| crystal | symmetry | case | theory | site-exchange energy for two neighboring atoms [eV] |
|---|---|---|---|---|
| calcium orthovanadate (Ca3V2O8) | Cmce | Ca–V exchange defect, charge: 0 | ML-r²SCAN+U | 5.52 |
| CaAuSi | Pnma | Au and Si on each other's sites, charge: 0 | ML-DFT-r2SCAN | 0.54 |
| vanadyl phosphate (VO(PO4)) | P4/nmm | P–V exchange defect, charge: 0 | ML-DFT-r2SCAN | 2.33 |
| (NH4)2S2O8 | P2_1/c | pair of N_S and S_N antisite defects, charge: 0 | ML-DFT-r2SCAN | 5.06 |
| ScTi4Se8 | R-3m | pair of Sc_Ti and Ti_Sc antisite defects, charge: 0 | ML-DFT-r2SCAN | 0.01 |
| NiPt | P4/mmm | pair of Ni_Pt and Pt_Ni antisite defects, charge: 0 | ML-DFT-r2SCAN | 0.53 |
| GdAc5O8 | Cc | Ac and Gd on each other's sites, charge: 0 | ML-DFT-r2SCAN | -0.04 |
| Ag3Ni6Zn2 | Im-3m | Zn and Ni on each other's sites, charge: 0 | ML-DFT-r2SCAN | 0.07 |
| YGaO3 | Pnma | pair of Ga_Y and Y_Ga antisite defects, charge: 0 | ML-r²SCAN+U | 2.87 |
| Sr2Zn3Ga | Fmmm | Zn and Ga on each other's sites, charge: 0 | ML-DFT-r2SCAN | 0.03 |
| HgW4S8 | Amm2 | S and W on each other's sites, charge: 0 | ML-r²SCAN+rVV10 | 7.90 |
| SrMn2As2 | P-3m1 | pair of Mn_Sr and Sr_Mn antisite defects, charge: 0 | ML-r²SCAN+rVV10 | 3.42 |